Estimates for ideal, clean interfaces

* F-43m AlP(110) on Fd-3m Ag2MoO4(110): ML-predicted r2SCAN+rVV10 W_sep 1.6 J m⁻²
* V₃S (110) [I-42m]/TiO₂ (110) [P4₂/mnm]: ML-predicted r2SCAN+rVV10 (remark: this method failed a lab check: work of separation) W_sep 1.9 J m⁻²
* Pm-3m LuMg(110) on Pmc21 AlInN2(100) [wurtzite (11-20)]: ML-predicted r2SCAN+rVV10 (remark: this method failed a lab check: work of separation) W_sep 2.8 J m⁻²
* PbTiO₃ (100) [P4mm]/MgI₂ (01-11) [P-3m1]: ML-predicted r2SCAN+rVV10 W_sep 0.7 J m⁻²